Machine-learning estimates, not calculations

anatase titania, Kᵢ–Si_O | estimated HSE06 (remark: shallow levels aren't counted) | (1+/1−) CTL above the VBM 3.12 eV
alpha-quartz silicon dioxide in P3₂21, trigonal, Nᵢ–Ba_Si | ML-predicted HSE06 (remark: shallow levels aren't counted) | (2+/1+) CTL above the VBM 0.48 eV
monoclinic zirconium dioxide in P2₁/c, monoclinic, Mnᵢ–Sb_Zr | estimated HSE06 (remark: shallow levels aren't counted) | (4+/3+) CTL above the VBM 1.76 eV
hafnium orthosilicate in I4₁/amd, tetragonal, P_O–Na_Hf | ML-HSE06 (remark: shallow levels aren't counted) | (2−/3−) CTL above the VBM 4.01 eV
silicon, Ru_Si–N_Si | surrogate HSE06 (remark: shallow levels aren't counted) | (1+/1−) CTL above the VBM 1.02 eV
c-boron nitride, V_B–Ga_B | surrogate HSE06 (remark: shallow levels aren't counted) | (0/1−) CTL above the VBM 1.98 eV
monoclinic hafnia in P2₁/c, monoclinic, Liᵢ–As_O | ML-HSE06 (remark: shallow levels aren't counted) | (0/2−) CTL above the VBM 5.5 eV
ordered Hf₀.₅Zr₀.₅O₂ in Pc, monoclinic, Sb_Zr–Mg_Zr, long-range-ordered alloy | ML-HSE06 (remark: shallow levels aren't counted) | (1−/3−) CTL above the VBM 4.19 eV
α-Al2O3 in R-3c, Ge on Al's site next to interstitial Na | ML-predicted HSE06 (remark: shallow levels aren't counted) | (2+/0) CTL above the VBM 5 eV
4H-silicon carbide, N_Si–Al_Si | ML-predicted HSE06 (remark: shallow levels aren't counted) | (0/1−) CTL above the VBM 2.4 eV
sinoite (disilicon dinitride oxide), V_Si–N_Si | surrogate HSE06 (remark: shallow levels aren't counted) | (4−/5−) CTL above the VBM 5.61 eV
zinc(II) oxide, Re_Zn–Na_Zn | surrogate HSE06 (remark: shallow levels aren't counted) | (2+/1+) CTL above the VBM 1.57 eV
β-Si3N4 in P63/m, Li on Si's site next to Nb on Si's site | ML-predicted HSE06 (remark: shallow levels aren't counted) | (0/1−) CTL above the VBM 1.55 eV
cubic indium(III) oxide, P_O–Al_In | ML-predicted HSE06 (remark: shallow levels aren't counted) | (1+/1−) CTL above the VBM 2.36 eV
rutile SnO2 in P42/mnm, C on O's site next to I on O's site | estimated HSE06 (remark: shallow levels aren't counted) | (3+/1+) CTL above the VBM 2.16 eV
rhombohedral perovskite LAO, Naᵢ–Y_La | ML-HSE06 (remark: shallow levels aren't counted) | (2+/1+) CTL above the VBM 0.05 eV